According to ML-r²SCAN+rVV10, Cl₅RbU (C2/c, No. 15) has an electron effective mass m* of 17.5 mₑ. According to ML-r2SCAN meta-GGA, RbBaP₃O₉·3H₂O (P-1, No. 2) has an electron effective mass m* of 0.52 mₑ. At the ML-r2SCAN meta-GGA level, AsN₃Th₃ (P4₂/mnm, No. 136) shows an electron effective mass m* of 0.53 mₑ. At the ML-r2SCAN meta-GGA level, B4Ru2O11 (P1) shows an electron effective mass m* of 3.4 mₑ. According to ML-r²SCAN+rVV10, H₈Li₁₀O₆Zn (C2/c, No. 15) has an electron effective mass m* of 0.82 mₑ. At the ML-r²SCAN+rVV10 level, Cl₄KOTa (P-1, No. 2) shows an electron effective mass m* of 2.9 mₑ. According to ML-r2SCAN meta-GGA, CuO₃Pr (P2₁/c, No. 14) has an electron effective mass m* of 3.5 mₑ. At the ML-r²SCAN+rVV10 level, Ba₈H₁₃C₈N₃O₃ (P2₁/c, No. 14) shows an electron effective mass m* of 2.24 mₑ. At the ML-r²SCAN+rVV10 level, C6H10CuN2O6S (P-1) shows an electron effective mass m* of 23.3 mₑ. At the ML-r²SCAN+rVV10 level, BBa₂Br₁₇Zr₆ (I4/m, No. 87) shows an electron effective mass m* of 4.6 mₑ. At the ML-r²SCAN+rVV10 level, AuLaSe₂ (Pbcm, No. 57) shows an electron effective mass m* of 0.54 mₑ. At the ML-r²SCAN+rVV10 level, Ag3VSe4 (P-43m) shows an electron effective mass m* of 4.9 mₑ. At the ML-r2SCAN meta-GGA level, Bi₂Li₅Nb₃O₁₃Pb (P2₁, No. 4) shows an electron effective mass m* of 1.08 mₑ. According to ML-r²SCAN+U, RbTlCoO3 (Cmce) has an electron effective mass m* of 0.47 mₑ. At the ML-r2SCAN meta-GGA level, B₇Fe₆LiO₁₇ (Cc, No. 9) shows an electron effective mass m* of 6.0 mₑ. According to ML-r2SCAN meta-GGA, Cu₂MoO₈W (Pbcn, No. 60) has an electron effective mass m* of 5.0 mₑ.